Properties predicted by machine learning:

[ML-r2SCAN meta-GGA] amorphous Al45Si32La23 oxide (remark: a learned potential made the glass): formation energy = -3.23 eV/atom
[ML-r2SCAN meta-GGA] amorphous As69La25Y6 oxide (remark: a learned potential made the glass): formation energy = -2.40 eV/atom
[ML-r2SCAN meta-GGA] non-crystalline (SiO2)0.48(MgO)0.36(TiO2)0.16 (remark: a learned potential made the glass): formation energy = -2.96 eV/atom
[ML-r2SCAN+D3] non-crystalline Ge33Sb13Te24Se30 (remark: a learned potential made the glass): formation energy = -0.05 eV/atom
[ML-r2SCAN meta-GGA] amorphous Si55Y38Ti7 oxynitride with 12% N (remark: a learned potential made the glass): formation energy = -3.03 eV/atom
[ML-r2SCAN meta-GGA] non-crystalline (MgO)0.513(SiO2)0.44(Ta2O5)0.047 (remark: a learned potential made the glass): formation energy = -2.93 eV/atom
[ML-r2SCAN meta-GGA] non-crystalline (Ta2O5)0.534(Al2O3)0.408(GeO2)0.058 (remark: a learned potential made the glass): formation energy = -2.97 eV/atom
[ML-r2SCAN meta-GGA] non-crystalline (Al2O3)0.434(Ta2O5)0.336(SiO2)0.23 (remark: a learned potential made the glass): formation energy = -3.01 eV/atom
[ML-r2SCAN meta-GGA] non-crystalline (SiO2)0.809(Sc2O3)0.093(MgO)0.098 (remark: a learned potential made the glass): formation energy = -3.02 eV/atom
[ML-r2SCAN+D3] amorphous Sb8Si12Te60S20 (remark: a learned potential made the glass): formation energy = -0.10 eV/atom
[ML-r2SCAN meta-GGA] amorphous Mg47Si46Ta7 oxynitride with 37% N (remark: a learned potential made the glass): formation energy = -2.20 eV/atom
[ML-r2SCAN meta-GGA] non-crystalline Si0.4Al0.35Sc0.19Y0.06O1.389N0.208 (remark: a learned potential made the glass): formation energy = -2.91 eV/atom
[ML-r2SCAN meta-GGA] non-crystalline (SiO2)0.517(Ta2O5)0.218(La2O3)0.143(SrO)0.122 (remark: a learned potential made the glass): formation energy = -3.17 eV/atom
[ML-r2SCAN+D3] non-crystalline Ge28Sb8Se64 (remark: a learned potential made the glass): formation energy = -0.18 eV/atom
[ML-r2SCAN meta-GGA] non-crystalline (La2O3)0.439(SiO2)0.475(TiO2)0.086 (remark: a learned potential made the glass): formation energy = -3.47 eV/atom
[ML-r2SCAN meta-GGA] amorphous Si94Np6 oxide (remark: a learned potential made the glass): formation energy = -2.89 eV/atom
[ML-r2SCAN meta-GGA] non-crystalline (SiO2)0.837(Ta2O5)0.163 (remark: a learned potential made the glass): formation energy = -2.92 eV/atom
[ML-r2SCAN meta-GGA] non-crystalline (SiO2)0.98(Sc2O3)0.02 (remark: a learned potential made the glass): formation energy = -2.94 eV/atom
[ML-r2SCAN meta-GGA] non-crystalline (La2O3)0.429(SiO2)0.386(SrO)0.186 (remark: a learned potential made the glass): formation energy = -3.45 eV/atom
[ML-r2SCAN meta-GGA] non-crystalline (Al2O3)0.285(SiO2)0.453(La2O3)0.175(TiO2)0.088 (remark: a learned potential made the glass): formation energy = -3.24 eV/atom
[ML-r2SCAN meta-GGA] non-crystalline Si0.81Ta0.13La0.06O1.126N0.606 (remark: a learned potential made the glass): formation energy = -2.21 eV/atom
[ML-r2SCAN+D3] non-crystalline Si8As21Te36Se35 (remark: a learned potential made the glass): formation energy = -0.03 eV/atom
[ML-r2SCAN meta-GGA] amorphous La55Si41Mg4 oxide (remark: a learned potential made the glass): formation energy = -3.42 eV/atom
[ML-r2SCAN meta-GGA] non-crystalline (Al2O3)0.315(SiO2)0.462(La2O3)0.223 (remark: a learned potential made the glass): formation energy = -3.27 eV/atom